These calculated values have been blurred a little, so none is exact

We ran approximate DFT (r2SCAN) on Sb diffusing interstitially in Ge (1+ charge state) and found that its 3D migration barrier is 0.61 eV.
When Ti migration by the interstitial mechanism in Y3Al5O12 (space group Ia-3d) (garnet, charge +2, unpaired electrons: 2) is calculated with approximate DFT (r2SCAN), the 3D migration barrier is 0.49 eV.
When Ti migration by the interstitial mechanism in HfSiO4 (space group I41/amd) (zircon-type, charge +4) is calculated with approximate DFT (r2SCAN) (remark: r2SCAN's barrier changed by +0.55 eV from the smaller supercell to the larger, so it may not be converged in the cell's size), the migration barrier height along [0 0 1] is 1.48 eV.
We ran approximate DFT (r2SCAN) on La diffusing interstitially in 3C-SiC (3+ charge state) and found that its 3D migration barrier is 3.4 eV.
We ran approximate DFT (r2SCAN) on Ta diffusing interstitially in bixbyite Y<sub>2</sub>O<sub>3</sub> (5+ charge state) (remark: r2SCAN's barrier changed by -0.42 eV from the smaller supercell to the larger, so it may not be converged in the cell's size; In r2SCAN a form with the displaced host atom further from the guest, or the host further rearranged, lies up to 0.8 eV below the lowest compact form) and found that its 3D migration barrier is 1.89 eV.
When Pd diffusing interstitially in ZnO (neutral charge state) is calculated with approximate DFT (r2SCAN), the 3D migration barrier is 1.42 eV.
We ran approximate DFT (r2SCAN) on Fe migration by the interstitial mechanism in SiO2 (space group P3221) (α-quartz, charge +1, unpaired electrons: 3) and found that its migration barrier height along [0 0 1] is 0.06 eV.
When Ar diffusing interstitially in orthorhombic YF<sub>3</sub> (neutral charge state) is calculated with approximate hybrid DFT (HSE06) (remark: In r2SCAN another form that isn't compact lies up to 0.2 eV below the one that the barrier counts from), the migration barrier height along [0 1 0] is 0.64 eV.
When diffusion of Ga-site Zn via Ga vacancies in GaN (4- charge state) is calculated with approximate DFT (r2SCAN) (remark: The guest and the vacancy have formal charges of one sign, so they may repel, and be kept together only by the definition), the migration energy in the (0 0 1) plane is 2.5 eV.
When Be diffusing interstitially in AlAs (2+ charge state) is calculated with approximate DFT (r2SCAN), the 3D migration barrier is 0.76 eV.